At the ML-r2SCAN on a learned potential's paths level, O vacancy diffusion in Zn<sub>2</sub>Zr<sub>3</sub>O<sub>8</sub> in P4<sub>3</sub>32 (ion charge: -2, path: the easiest) shows a migration barrier of 0.90 eV.
At the ML-HSE06 level, Be11H25C30N5 in P-1 shows a predicted band gap of 1.65 eV.
At the ML-r2SCAN level, FrY(BH<sub>4</sub>)<sub>4</sub> in I4<sub>1</sub>/a shows an electron effective mass of 2.16 electron masses.
According to ML-r2SCAN, ZrO<sub>2</sub> with a crystalline MoNbN<sub>2</sub> metal gate, with 4.5 O/nm² at the interface (remark: a learned potential made the glass) has a unrelaxed work of separation of 4.26 J/m².